Estimates, from a fitted model

Columns: ML-estimated thermal conductivity κ [W/(cm K)]; ML-estimated hardness [GPa]; ML-estimated bulk modulus B [GPa]; ML-estimated highest Γ-point phonon frequency [cm⁻¹]; ML-estimated enthalpy of formation [eV/atom]
Mn0.25Sc0.75RuCe | 0.0218 3.65 80 290 -0.40
F-43m AlCuSn | 0.68 4.97 80 250 -0.13
Hg5Pt2 | 0.303 1.73 88 160 -0.12
TbYO3 | 0.0312 8.0 152 620 -3.9
Na3LaBi2 | 0.0143 1.48 31.9 170 -0.70
R-3m Bi2Se2.97S0.03 | 0.0117 1.21 40.9 180 -0.29
BaCu2Se0.16S1.84 | 0.0065 1.73 64 300 -1.1
Li0.94K0.06Br | 0.0130 0.250 25.0 190 -1.8